Rough figures, taken from calculations and perturbed at random.

Turning to the CuS₂/ZnTe(001) contact (remark: this method failed its lab check), the approximate r2SCAN with HSE06 band edges φ_Bp amounts to 0.1 eV.
For Ti on Zr's site next to a vacancy of O in monoclinic ZrO2 (P21/c), the association energy for neutral defects (positive = bound) at the approximate HSE06 level of theory is about 1.24 eV.
For a system consisting of substitutional Sn on Ge or Si sites at the Si₀.₅Ge₀.₅/Si(110) interface (1.19×10¹⁴ atoms/cm²) (remark: the alloy is an ordered stand-in), the approximate HSE06 E(Si site, 1st atomic layer of Si) − E(main interface site) is about -0.1 eV.
The approximate r²SCAN value of the impurity segregation energy (interface minus bulk Si₀.₂₅Ge₀.₇₅) for Zn in place of Ge or Si at the interface of Ge on Si0.25Ge0.75(001) (1.59×10¹⁴ per cm²) (remark: the alloy is an ordered stand-in) is -0.14 eV.
We report the approximate HSE06 metastable (3−/2−) CTL below the CBM for a nearest-neighbor Ti_Al–C_Al pair in α-aluminium oxide (R3̄c) (remark: C_Al–Ti_Al(-3) has rearranged away from the named sites) as 2.46 eV.
With exchange and correlation described by approximate r²SCAN, the upper bound to the energy barrier for migration in three dimensions for B migration by the interstitial mechanism in GaN (P63mc, wurtzite, charge +1) is 1.89 eV.
The association energy for Al_Zn⁺ + Sn_Ga⁺ ⇌ (Al_Zn–Sn_Ga)²⁺ (positive = bound) for a nearest-neighbor Sn_Ga–Al_Zn pair in indium gallium zinc oxide (P2/m, ordered arrangement of the alloy atoms), according to approximate r²SCAN, is -0.1 eV.
Next is a nearest-neighbor Vac_Zn–Ga_Zn pair in indium gallium zinc oxide (P2/m, ordered arrangement of the alloy atoms), where approximate r²SCAN puts the metastable (−/0) CTL above the VBM at about -0.06 eV.
Approximate r2SCAN with HSE06 band edges puts the φ_Bn for the HfNi₂Si₂/Ge(111) contact (remark: this method failed its lab check) at 0.74 eV.
Density functional theory with approximate HSE06 puts the (2−/−) CTL above the VBM for a nearest-neighbor Nb_Zr–Cl_O pair in monoclinic zirconium oxide (P2₁/c) at 5.13 eV.
